Estimates, from a fitted model

# ML-estimated fundamental band gap [eV]; ML-estimated atomic volume Ω [Å³/atom]
Ca3TaRh2O9: 1.35 11.56
Ga1 O3 Tm1: 4.89 11.73
Ga1.56Sb0.44Se0.003: 0.75 23.0
KCu3Se0.15S1.85: 1.47 18.51
Rb3Nb2TlTe11: 0.85 35.8
Bi0.2Au0.8OF: 1.91 14.67
HoSi3.3B62.7: 1.46 7.97
Bi2 Rb3: 0.27 46.3
Bi1 Fe1 Sr2 Te5: 0.31 31.8
Ag2 Ce1 P2 S7: 2.06 22.1
As3 B1 In2 O12: 4.25 13.05
InAs0.36Sb0.64: 0.11 31.9
Cu2Zn0.57Mg0.43SnS4: 1.47 20.2
tetragonal Cs1.96Tl0.04HgSnO4 (I-42m): 2.81 21.4
Cs1.4K0.6Se3: 1.45 36.1
In1 Li1 O6 Te2: 4.12 14.17